## Ba4Bi4Se3S3O4 (No. 146)
ML-r²SCAN results
hole mass: 0.78 m₀